| formula | theory | remark | band offset CBM(InAs₀.₂₅P₀.₃₇₅Sb₀.₃₇₅) − CBM(Hg₀.₆₈₇₅Zn₀.₃₁₂₅S₀.₁₈₇₅Se₀.₈₁₂₅) [eV] |
|---|---|---|---|
| Hg0.6875Zn0.3125S0.1875Se0.8125/InAs0.25P0.375Sb0.375 on GaSb(001) | ML-HSE06 + spin-orbit coupling | this method failed a lab check | 0.5 |